Approximate values from a learned model for real and hypothetical materials:

We ran ML-r²SCAN+rVV10 on a film of PrMg(111) on tantalum(V) nitride (110) (remark: this method failed a lab check) and found that its interfacial work of separation is 2.55 J/m^2. We ran ML-r²SCAN+rVV10 with HSE06 band edges on lead iodide monolayer/palladium(100) (remark: this method failed a lab check) and found that its Schottky barrier height for electrons is 1.00 eV. When an orthorhombic AlLu<sub>3</sub>O<sub>6</sub>(110) slab (Cmc2<sub>1</sub>) (from the bulk band edges) is calculated with ML-DFT (r2SCAN), the IP is 5.55 eV. When a monoclinic Na<sub>2</sub>NiRh<sub>2</sub>S<sub>6</sub>(10-2) slab (C2/m) is calculated with ML-r²SCAN+D4, the specific surface energy is 0.68 J/m^2. When SiO<sub>2</sub>/HfO<sub>2</sub> (amorphous, oxide dipole layer with Al/Mo = 75/25) is calculated with ML-DFT (r2SCAN) (remark: a learned potential made the glass; this method failed a lab check; the HfO2 is largely crystalline), the threshold-voltage change (ΔV<sub>TH</sub>) is 0.130 V. When Ga<sub>18</sub>Si<sub>59</sub>Sb<sub>23</sub> glass (at.%) is calculated with ML-r²SCAN+rVV10 (remark: a learned potential made the glass), the density is 4.39 g/cm3. We ran ML-r²SCAN with HSE06 band edges on ZrOs on InP(110) (remark: this method failed a lab check) and found that its Schottky barrier height for electrons is 0.22 eV. We ran ML-r²SCAN+rVV10 with HSE06 band edges on a titanium monosilicide (210)/lithium zinc nitride (110) stack (remark: this method failed a lab check) and found that its Schottky barrier height for electrons is 0.31 eV. When monoclinic F<sub>7</sub>HgIn<sub>3</sub> (Cm) is calculated with ML-DFT (r2SCAN), the rigidity modulus is 16.8 GPa. We ran ML-r²SCAN with hybrid band edges on the 4H-SiC/a-Ti<sub>0.6</sub>Ga<sub>0.4</sub>O<sub>1.8</sub> interface (remark: a learned potential made the glass; this method failed a lab check) and found that its electron tunneling barrier is -0.07 eV. We ran ML-DFT (r2SCAN) on platinum digermanide deposited on diamond(110) and found that its interfacial energy σ is 4.08 J/m^2. We ran ML-r²SCAN+rVV10 with HSE06 band edges on a film of NdPdBi(100) on rhombohedral copper aluminum oxide (01-12) (remark: 4f levels left out) and found that its valence-band edge of the film above that of the substrate is 2.54 eV. When Fe(110) on ZrO2(001) (tetragonal zirconia structure) is calculated with ML-r²SCAN+rVV10 with HSE06 band edges, the Schottky barrier height for electrons is 1.29 eV. We ran ML-r²SCAN+rVV10, without spin-orbit coupling, over all directions on Hf2ZrSn6O12 (Cc) and found that its electron effective mass is 0.79 m₀. When monolayer PdSe2 on Rh(100) is calculated with ML-r²SCAN+rVV10 with HSE06 band edges (remark: this method failed a lab check), the Schottky barrier height for electrons is 0.97 eV. We ran ML-HSE06+SOC on the interface of aluminum phosphide with In<sub>0.1875</sub>Al<sub>0.75</sub>Ga<sub>0.0625</sub>As<sub>0.8125</sub>Sb<sub>0.1875</sub> on a (001) AlAs<sub>0.4375</sub>P<sub>0.5625</sub> substrate (remark: this method failed a lab check) and found that its valence-band edge of the first layer above that of the second layer is -1.14 eV.